Estimates, from a fitted model

Columns: ML-estimated heat of formation [eV/atom]; ML-estimated atomic volume [Å³/atom]
PuSn2.71Ga0.29 is -0.47, 24.8
UTeO6 is -2.2, 14.81
Ac2S3 is -2.5, 27.3
RbUS3 is -1.7, 27.4
Th2Li is -0.04, 28.5
UAu5 (P6/mmm, hexagonal) is -0.21, 19.14
ThIn1.18Zn1.82 is -0.39, 22.1
Pu5Ir2 is -0.54, 23.6